Values estimated by a neural network for known or invented materials (not calculations):

According to ML-DFT-r2SCAN, Ta2Ga3Ir3 [P63/mmc] has a bulk modulus of 223 GPa.

According to ML-DFT-r2SCAN, Zr4NiSi [P4/mcc] has a bulk modulus of 126 GPa.

At the ML-DFT-r2SCAN level, SrPd2Au2 [I4/mmm] shows a bulk modulus of 99 GPa.

According to ML-r2SCAN+rVV10, Ta3AsS3 [P6/mmm] has a bulk modulus of 108 GPa.